Surrogate-model predictions for known or invented materials (not first-principles results)

Cu2OBr2 [Fddd, orthorhombic]; ML-r2SCAN (remark: without LO-TO splitting); highest-frequency Γ mode without LO–TO splitting 564 cm^-1
bismuth nickel oxide Bi3NiO6 [P1, triclinic]; ML-r2SCAN+U (remark: without LO-TO splitting); highest-frequency Γ mode without LO–TO splitting 576 cm^-1
Sr2YAg5Te2S4 [C2/m]; ML-r2SCAN+rVV10 (remark: without LO-TO splitting); highest-frequency Γ mode without LO–TO splitting 295 cm^-1
La2InCu6Bi2O10 [Ibam, orthorhombic]; ML-r2SCAN (remark: without LO-TO splitting); highest-frequency Γ mode without LO–TO splitting 645 cm^-1